Estimates, from a fitted model

For each compound: ML-estimated band-gap energy [electron volts]; ML-estimated bulk modulus [GPa]; ML-estimated formation enthalpy per atom [eV atom⁻¹]; ML-estimated total thermal conductivity [W/(m K)]; ML-estimated volume per atom [Å^3]
CaBiIO2 | 3.21 41 -2.0 1.34 22
RbTiPSe5 | 1.29 20 -0.9 0.77 28
ZrAl2Hg5Te10 | 0.85 30 -0.44 0.54 31
Pb0.95Cu0.05Se | 0.30 51 -0.49 1.27 28
CsNiBr4 | 1.69 13 -1.1 0.60 33
Li5AlS4 | 4.50 43 -1.5 4.19 16.8
Pt0.97S1.6Se0.4 | 0.86 50 -0.38 25.9 18.7
Tl0.8In0.81Sn0.19Se2 (#140) | 1.71 24 -0.55 0.425 29
Sn2SbSe0.23S1.77I3 | 1.58 20 -0.40 0.500 33
Cs2AgBiBr5.89I0.11 | 2.16 24 -1.3 0.335 36
Ge0.9Sn0.1Se (#62) | 1.09 34 -0.29 1.05 24
Cr2NiS3.8Se0.2 | 0.67 78 -0.8 2.22 15.8
Ga0.96In0.04P | 2.25 80 -0.51 37.5 21
MgH1.9208Cu0.0392 | 3.23 50 -0.20 8.1 9.9
Mn2Se7 | 1.39 39 -0.43 1.83 24
BaFeBO3F2 | 2.69 78 -2.9 3.86 12.6
Mg2ZnSr0.39Ni0.61O4 (#225) | 3.89 150 -2.5 3.35 10.3
Sn0.7TePb0.3 | 0.08 41 -0.33 2.02 32
CuMoS4 | 1.33 34 -0.47 4.01 21
TlSe0.25Te0.75 | 0.35 23 -0.27 0.359 31
Rb6SI4 (#128) | 3.42 13 -1.5 0.70 45
Nb4In0.6Ga0.4Se8 | 0.14 80 -0.9 1.35 22
Er2SeI2O11 | 4.25 62 -1.7 1.17 14.4
NaDySiS4 | 3.48 37 -1.6 1.46 23
LaF2.85Cl0.15 | 8.18 90 -4.4 2.66 14.7
Ag0.92Cu0.08BiSCl2 | 1.56 40 -0.68 0.403 24
Sn2TmS2F3 | 2.14 45 -2.3 1.30 19.1
Tl3VO4 | 2.56 28 -1.6 0.96 19.3
La0.14Y0.86F3 (P-3c1) | 9.61 100 -4.5 3.19 12.6
KBiSO | 1.70 37 -1.2 1.10 23
In6Se10Sn (#154) | 1.71 29 -0.60 0.83 28
Lu2ZnSe4 (#121) | 1.93 63 -1.7 2.17 26